Machine-learning estimates, not calculations

* film of tetragonal Zr2Si(101) on hexagonal MoC(10-10): estimated r²SCAN+rVV10 work of separation 3.91 J/m²
* Fm-3m Cu(111) on Cmcm ScSi(010): estimated r²SCAN+rVV10 work of separation 2.5 J/m²
* film of TaN(10-10) [P-62m] on orthorhombic PdSi(101): estimated r²SCAN+rVV10 work of separation 3.07 J/m²
* film of cubic ErAs(100) on cubic Ba2MgWO6(100): estimated r²SCAN+rVV10 (remark: this method failed a lab check: work of separation) work of separation 1.81 J/m²
* R-3m B13C2(01-12) on Im-3m Nb(110): estimated r²SCAN+rVV10 work of separation 5 J/m²
* film of tetragonal Ba2ZrO4(001) on orthorhombic YF3(010): estimated r²SCAN+rVV10 work of separation 0.41 J/m²
* film of orthorhombic TiB(001) on cubic OsSi(100): estimated r²SCAN+rVV10 (remark: this method failed a lab check: work of separation) work of separation 4.63 J/m²
* Ce(001) on top of Ti-terminated Ti3AlC2(0001) (312 MAX type): estimated r²SCAN+rVV10 (remark: this method has passed no lab check, and failed one on pairs that react) work of separation 2.82 J/m²
* Cr(110) on top of YTaO4(010) (M′-fergusonite type): estimated r²SCAN+rVV10 (remark: this method failed a lab check: a work of adhesion's change between two substrates) work of separation 1.48 J/m²
* film of tetragonal TaO2(100) on cubic Mo3Ga(110): estimated r²SCAN+rVV10 work of separation 2.4 J/m²
* film of cubic LaPb3(110) on cubic TiIr3(110): estimated r²SCAN+rVV10 work of separation 3.03 J/m²
* film of hexagonal InN(10-10) on orthorhombic CaH2(001): estimated r²SCAN+rVV10 work of separation 1.81 J/m²
* film of cubic TbZn(110) on cubic ScAl3(110): estimated r²SCAN+rVV10 work of separation 2.22 J/m²
* film of hexagonal NbSi2(10-10) on cubic ErMg(111): estimated r²SCAN+rVV10 work of separation 3.15 J/m²
* film of cubic ScAl3(111) on trigonal ZrS2(0001): estimated r²SCAN+rVV10 (remark: this method failed a lab check: work of separation) work of separation 0.83 J/m²
* film of orthorhombic Pd2B(010) on trigonal MgBe2N2(10-11): estimated r²SCAN+rVV10 (remark: this method failed a lab check: work of separation) work of separation 1.04 J/m²
* film of monoclinic Ag2ZnSiS4(010) on orthorhombic ZnSb(010): estimated r²SCAN+rVV10 work of separation 0.47 J/m²
* Al(001) on Pd2Si(0001) (Fe2P structure): estimated r²SCAN+rVV10 (remark: this method has passed no lab check, and failed one on pairs that react) work of separation 3.1 J/m²
* P63/m Nb3S4(10-10) on Cmcm BaPd(010): estimated r²SCAN+rVV10 work of separation 1.23 J/m²
* film of orthorhombic MoGe2(001) on monoclinic Zn2V2O7(021): estimated r²SCAN+rVV10 (remark: this method failed a lab check: work of separation) work of separation 1.79 J/m²
* R-3m Bi(01-12) on P42/mnm TiO2(101): estimated r²SCAN+rVV10 (remark: this method failed a lab check: work of separation) work of separation 0.34 J/m²
* film of monoclinic CoGe(001) on hexagonal Ta4AlC3(0001): estimated r²SCAN+rVV10 work of separation 4.28 J/m²
* film of cubic Sr3BiN(110) on rhombohedral BiAlO3(11-20): estimated r²SCAN+rVV10 work of separation 1.65 J/m²
* Fm-3m ScSb(100) on P63/mmc Mg(0001): estimated r²SCAN+rVV10 work of separation 1.04 J/m²